A fitted model's guesses for known or invented materials (not simulated directly)

ML-r2SCAN predicts that CuSi2 (I41/amd) has a vibrational Helmholtz free energy at 50 K of 46 meV atom⁻¹.
ML-r2SCAN gives Mg3Rh2Ga4 (C2/m) a B/G of 2.3.
ML-r2SCAN gives CaTi2Ga4 (I4/mmm) (remark: probably metallic, and in good metals electrons carry most of the heat) a minimal lattice thermal conductivity (k_min) of 0.9 W/m·K.
ML-r2SCAN predicts that Ta3PtC (Cmcm) has an inverse volume compressibility of 263 GPa.